Rough figures, taken from calculations and perturbed at random.

What does approximate hybrid DFT (HSE06) give for the highest solute-jump saddle-point energy Esp of Al migration by the vacancy mechanism in GeO2 (P42/mnm, rutile, on Ge's site, paired with a vacancy of Ge, charge -5) (remark: The guest and the vacancy have formal charges of one sign, so they may repel, and be kept together only by the definition)? about 1.83 eV.
In this work, the energy barrier for migration within the (0 0 1) plane for Beᵢ migration in SiC (P6₃mc, hexagonal, 4H, 2+ charge state) at the approximate DFT (r2SCAN) level is about 1.8 eV.
For a PtSSe/PtSe₂ van der Waals heterostructure, the approximate r2SCAN+rVV10 with HSE06 band edges conduction-band offset (top layer minus the bottom layer) is about 0.28 eV.
We consider the In₀.₂₅Al₀.₇₅As₀.₇₅Sb₀.₂₅–In₀.₃₁₂₅Al₀.₄₃₇₅Ga₀.₂₅As heterointerface grown on InP(001), for which the approximate HSE06 + spin-orbit coupling valence-band offset (first layer minus the second layer) is 0.23 eV.
The value we adopt for the approximate hybrid DFT (HSE06) energy on the substitutional site in the interior of Si relative to the main interface site of Sn substituting for Ge or Si at the Si₀.₅Ge₀.₅/Si(111) heterointerface (1.95 × 10¹⁴ atoms per square centimeter) (remark: the alloy is an ordered stand-in) is -0.03 eV.
For the unrelaxed work of separation W_sep of the Sn (101)/monolayer GaSe junction, approximate r2SCAN+rVV10 yields about 1.07 J/m².
For reference, the approximate DFT (r2SCAN) minimum energy found with respect to the nearest pair for charge 0 and defect–defect distance 3.61 Å for the strontium-vacancy pair (Sr_Zr–V_O) in baddeleyite (ZrO₂) is 0.79 eV.
Approximate hybrid DFT (HSE06) | the carbon-strontium pair (C_O–Sr_Hf) in monoclinic HfO₂ (P2₁/c, monoclinic) | complex binding energy (positive if bound) for C_O²⁻ + Sr_Hf²⁻ → (C_O–Sr_Hf)⁴⁻ | about -1.58 eV
Here the (0/2-) CTL above the VBM for a vacancy of La next to interstitial H in rhombohedral LaAlO3 (R-3c) (remark: the host may rearrange around v_La–H_i(0)) is given by approximate hybrid DFT (HSE06) as about 0.1 eV.
Approximate r2SCAN+rVV10 with HSE06 band edges predicts the conduction-band offset (film minus the substrate) for monoclinic Bi₂In₄S₉ (101)/rhombohedral KTbS₂ (0001) (remark: 4f levels left out) to be -1.98 eV.
The approximate DFT (r2SCAN) prediction for the E_seg (from bulk Ge) of Zn in place of Ge or Si at the interface of Ge on Si(110) (0.8×10¹⁴ per cm²) is about 0.2 eV.
Based on approximate DFT (r2SCAN), the complex binding energy (positive if bound) for Nb_Ti¹⁺ + Hᵢ¹⁺ → (Nb_Ti–Hᵢ)²⁺ for Nb on Ti's site next to interstitial H in rutile TiO2 (P42/mnm) (remark: sensitive to the host's soft mode) is estimated at 0.31 eV.
Approximate DFT (r2SCAN) | vacancy-mediated vanadium diffusion on the niobium sublattice in Nb (Im3̄m, cubic, bcc) | vacancy formation energy (Evf) | about 2.6 eV
In the approximate r2SCAN (VASP, on a learned potential's structure, cutoff ev: 450, mesh ang: 32, semicore: True) description of the Mo Σ3(111) grain boundary with S substituted at the loose site, the segregation energy per point defect is about -2.39 eV.
According to approximate r2SCAN+rVV10 with HSE06 band edges, the p-type SBH for monolayer ZrSe2 on TaC(100) (remark: this method failed a lab check: a barrier's change between two contacts, against spectra) equals about 1.01 eV.
If approximate hybrid DFT (HSE06) is used for C substituting for Ge or Si at the Si₀.₇₅Ge₀.₂₅/Si(001) heterointerface (1.69 × 10¹⁴ atoms per square centimeter) (remark: the alloy is an ordered stand-in), the resulting segregation energy from bulk Si₀.₇₅Ge₀.₂₅ is -0.13 eV.
If you need the valence-band offset (first layer minus the second layer) for In0.1875Al0.8125As0.1875Sb0.8125/InAs on InAs(001), approximate HSE06 + spin-orbit coupling gives 0.34 eV.
